Estimated by a model fitted to DFT

Crystal	Symmetry	Case	Method	Remark	Result
wurtzite AlN	-	Fe_i-H_i pair	ML-HSE06	-	complex binding energy with E_F at the valence band's top -1.2 eV
wurtzite GaN	-	Sc in interstitial configuration carrying total charge +3	estimated r2SCAN	-	migration energy 1.56 eV
alpha-quartz SiO2	P3221	As_O-C_Si complex	ML-estimated HSE06	shallow levels aren't counted	+1/0 ionization level above the VBM 3.37 eV
2H-WSe2	P63/mmc	nearest-neighbour pair of the Co_i defect and the Zn-on-W substitution	surrogate HSE06	-	fixed-charge binding energy (q = -1) 1.17 eV
zinc-blende BAs	-	N_As substitutional defect as a nearest neighbour of Sr on the B sublattice	ML-HSE06	shallow levels aren't counted	0/-1 level, VBM-referenced 0.88 eV
diamond (C)	-	1NN complex of the Bi_C substitutional defect with O at a site normally held by C	ML-HSE06	-	binding energy of the 0 complex 5.08 eV
rutile SnO2	-	Lu_Sn bound to a nearest-neighbour Sn vacancy carrying total charge -5	ML-r2SCAN	-	energy barrier for diffusion (excluding formation) 3.01 eV
Si2N2O	Cmc21	substitutional Ca on the Si sublattice next to Mo replacing a Si atom	ML-HSE06	shallow levels aren't counted	CBM-referenced depth of ε(-2/-3) 0.51 eV
GaSb	-	+1 state of Au_i, zinc-blende	surrogate r2SCAN	-	hopping barrier for long-range diffusion 0.32 eV
CdTe	F-43m	diffusing Ru interstitials in the 0 charge state, zinc-blende	ML-predicted HSE06	-	migration enthalpy 0.76 eV
B1 MgO	-	F-on-O substitution and the Zr_Mg substitutional defect on neighbouring sites	ML-HSE06	-	stabilization energy of the pair in F_O(+1) + Zr_Mg(0) → F_O–Zr_Mg(+1) 0.36 eV
alpha-Al2O3	-	complex of vanadium at an interstitial site and an Y atom occupying an Al lattice site	ML-DFT-HSE06	shallow levels aren't counted	(+2/+1) level relative to the valence band maximum 4.1 eV
tungstenite (WS2)	P63/mmc	nearest-neighbor pair of a Cd atom occupying a W site and C in place of one S atom	estimated HSE06	shallow levels aren't counted	0/-1 thermodynamic level (from VBM) 0.6 eV
ZrO2	-	+5 state of mobile interstitial Ta, tetragonal	ML-r2SCAN	-	diffusion barrier 2.86 eV
SnO	P4/nmm	bromine migration by the interstitial mechanism, tetragonal, charge +1	ML-estimated r2SCAN	-	migration enthalpy 0.84 eV
molybdenite (MoS2)	P63/mmc	Te substituting for S beside a B_Mo substitution	ML-estimated HSE06	shallow levels aren't counted	transition level above valence band (-2/-3) 1.27 eV
β-Ga2O3	-	Sc substituting for Ga in the first coordination shell of the Ge_Ga substitutional defect	ML-predicted HSE06	-	equilibrium binding energy at the host's own trapped hole's level 0.04 eV
crystalline InGaZnO4, with Ga and Zn ordered in rows	-	Ti_Ga-F_i complex	ML-estimated HSE06	-	binding energy for all-neutral constituents 2.72 eV
HfZrO4	Pc	one Zn atom in place of a host Zr atom with I occupying one O site as its nearest neighbour, an ordered alloy	surrogate HSE06	shallow levels aren't counted	-1/-3 level relative to the VBM 5.15 eV
tetragonal SrTiO3	I4/mcm	Ca_Sr-V_Sr complex	ML-estimated HSE06	shallow levels aren't counted	transition level above valence band (+1/0) 0.47 eV
wurtzite ZnO	P63mc	complex of As at an O site and N at an O site	ML-HSE06	-	binding energy (positive if they attract) (Fermi level at the valence band's top) 0.85 eV
hexagonal La2O3	-	Cl-on-O substitution and C substituting for O on neighbouring sites	surrogate HSE06	shallow levels aren't counted	transition level above valence band (0/-1) 3.46 eV
monoclinic HfO2	-	C on Hf's site next to Ca on Hf's site	ML-estimated HSE06	-	association energy for C_Hf(0) + Ca_Hf(0) → C_Hf–Ca_Hf(0) 1.67 eV
zinc-blende AlAs	-	interstitial La atom with charge +1	estimated r2SCAN	-	migration barrier 1.52 eV
rhombohedral LaAlO3	-	V_Al defect adjacent to Mo on the La sublattice	estimated HSE06	shallow levels aren't counted	transition level above valence band (0/-1) 2.5 eV
Y3Al5O12	Ia-3d	interstitial carbon diffusion, garnet, charge -2	estimated r2SCAN	-	migration barrier 1.33 eV
zinc-blende ZnS	-	Sn(Zn) diffusing via V(Zn) in charge state -2	surrogate HSE06	-	kinetic barrier to long-range diffusion 1.58 eV
Si3N4	-	diffusing He interstitials in charge state +2, β-phase	ML-estimated HSE06	-	migration barrier 0.38 eV
ZnTe	F-43m	C at a site normally held by Te adjacent to Se on the Te sublattice	ML-predicted HSE06	-	binding energy of the -2 complex 0.04 eV
3C-SiC	-	Ge on Si's site next to interstitial Cr	estimated HSE06	shallow levels aren't counted	+3/+2 level, VBM-referenced 0.18 eV
cubic In2O3	-	C at a site normally held by O and Y at a site normally held by In on neighbouring sites	estimated HSE06	shallow levels aren't counted	+6/+4 level relative to the VBM 1.43 eV
zinc-blende SiGe	-	Ga_Si-K_i pair, an ordered alloy	ML-predicted HSE06	-	binding energy (positive if they attract) (Ga_Si(-1) + K_i(+1) → Ga_Si–K_i(0)) 0.45 eV